Estimates, from a fitted model

# ML-estimated highest optical phonon frequency [cm-1]; ML-estimated bulk modulus [GPa]; ML-estimated formation enthalpy [eV per atom]
CuAg2O2: 569 95 -0.41
BO: 1528 43.1 -2.08
Fm-3m Ba0.9Co0.1O: 396 75 -2.70
LiAl0.2In0.8Se2: 396 36.3 -1.03
C0.99Ge0.01O2: 2312 8.0 -1.42
Br4Na2Pd: 260 15.5 -1.27
TiInPd2: 204 142 -0.57
Zn2CdS6W: 470 36.6 -0.73
Lu2Cd2S5: 343 65 -1.58
Cs4CoPdBr8: 232 13.1 -1.48
P4/nmm PrFO: 457 120 -4.15
Mo5C2Sn2: 669 192 -0.07
Hf3B4: 762 224 -0.97
R-3 NaBi(GeSe3)2: 313 29.6 -0.46
La2Sb3N7: 855 86 -0.36
Al0.12Ga0.342Ag0.038In0.5P: 423 74 -0.42